## trigonal TaVHgC [P-3m1, no. 164]
ML-r²SCAN results
electrical resistivity at 300 K: 33.6 μΩ-cm

## rhombohedral CsGdNiO3 [R-3m, no. 166]
ML-r²SCAN results
bulk modulus B: 72 GPa